Ba9Be20Sn20Au6 in Imm2 by ML-r²SCAN+rVV10 -> B0 63 GPa
orthorhombic ordered Al0.9Ga0.1N in Pnnm by ML-r2SCAN meta-GGA -> B0 206 GPa
orthorhombic GeO6SnZr in Pca2_1 by ML-r²SCAN+U -> B0 214 GPa
Ba2Sc10ZnFe2Ag3 in Pnma by ML-r2SCAN meta-GGA -> B0 47 GPa
triclinic As2O7Si in P-1 by ML-r2SCAN meta-GGA -> B0 79 GPa
triclinic C11H7NO2 in P-1 by ML-r2SCAN meta-GGA -> B0 13 GPa
tetragonal ordered Zr0.5Ti1.5Mn in P4/mmm by ML-r2SCAN meta-GGA -> B0 89 GPa
K2PtRh2Se6 in C2/m by ML-r²SCAN+rVV10 -> B0 46 GPa
monoclinic AsHgMoO6 in P2_1/c by ML-r²SCAN+U -> B0 59 GPa
orthorhombic VWMnB4 (vanadium tungsten manganese boride) in Imm2 by ML-r2SCAN meta-GGA -> B0 285 GPa
orthorhombic YCuSe2 (yttrium copper selenide) in P2_12_12_1 by ML-r2SCAN meta-GGA -> B0 65 GPa
tetragonal GePPd2Sr in I4mm by ML-r2SCAN meta-GGA -> B0 98 GPa
tetragonal La6Mo12Nb9Pt10Ru2 in P-4m2 by ML-r2SCAN meta-GGA -> B0 178 GPa
tetragonal LaCo4B4 (lanthanum cobalt boride) in P4_2/n by ML-r2SCAN meta-GGA -> B0 206 GPa
monoclinic RhIrSb4 (rhodium iridium antimonide) in P2/m by ML-r2SCAN meta-GGA -> B0 119 GPa
tetragonal KAlTe2 (potassium aluminum telluride) in I4/mcm by ML-r2SCAN meta-GGA -> B0 21 GPa
monoclinic La6O13PaRbS2 in P2_1/m by ML-r²SCAN+rVV10 -> B0 88 GPa
orthorhombic Sc3WNb5 intermetallic in Imma by ML-r2SCAN meta-GGA -> B0 122 GPa
tetragonal CsTaN2 (cesium tantalum nitride) in I-42d by ML-r²SCAN+rVV10 -> B0 75 GPa
IrPTe in P213 by ML-r2SCAN meta-GGA -> B0 166 GPa
triclinic Cs2K2SSeTe in P-1 by ML-r²SCAN+rVV10 -> B0 15 GPa
Ti3Cr4Ga3Sb3Rh3 in P-6m2 by ML-r2SCAN meta-GGA -> B0 121 GPa
tetragonal ordered Hf0.5Ti1.5In in P4mm by ML-r2SCAN meta-GGA -> B0 105 GPa
monoclinic Ni3O14P4 in P2_1/c by ML-r2SCAN meta-GGA -> B0 66 GPa